Rough figures, taken from calculations and perturbed at random.

What does approximate r2SCAN with HSE06 band edges give for the electron Schottky barrier of a NiGa contact on CdZnTe2(001) (remark: this method failed a lab check: a barrier's change between two contacts on one III–V crystal; this method failed a lab check: a barrier's change between two nitrides or other such compounds on Si or Ge)? 0.54 eV.
Modelling a ScGa2 contact on InP(001) (remark: this method failed its lab check) with approximate r2SCAN with HSE06 band edges, one finds that the electron Schottky barrier is 0.52 eV.
Note that the approximate r2SCAN with HSE06 band edges electron Schottky barrier for a ZrZn contact on 3C-SiC(001) (remark: this method failed its lab check) is about 0.2 eV.
Turning to a-Ti0.8Hf0.2O2 in contact with 4H-SiC (remark: a learned potential made the glass; this method failed a lab check: barrier for electrons), the approximate r2SCAN with hybrid band edges conduction band offset (Ti0.8Hf0.2O2 relative to 4H-SiC) amounts to -0.23 eV.
Result for P6/mmm SrAg5(10-10) on C2/c SrGa4O7(100) (remark: this method failed a lab check: a barrier's change between two metals on one substrate), approximate r2SCAN+rVV10 with HSE06 band edges level, electron Schottky barrier: about 1.11 eV.
